Surrogate-model predictions for real and hypothetical materials (not first-principles results):

- A15 Nb3Au(100) on top of trigonal CdAs2O6(10-10): ML-r2SCAN+rVV10 with HSE06 band edges (remark: this method failed a lab check) n-type Schottky barrier 0.15 eV
- CsCl-type TmTl(110) on top of cubic GaSb(110): ML-r2SCAN+rVV10 with HSE06 band edges (remark: this method failed a lab check; 4f levels left out) n-type Schottky barrier 0.38 eV
- tetragonal Hf2Si(101) on top of tetragonal BaWO4(001): ML-r2SCAN+rVV10 with HSE06 band edges (remark: this method failed a lab check) n-type Schottky barrier 1.20 eV
- tetragonal Ni3P(100) on top of cubic YNiBi(110): ML-r2SCAN+rVV10 with HSE06 band edges (remark: this method failed a lab check) n-type Schottky barrier 0.24 eV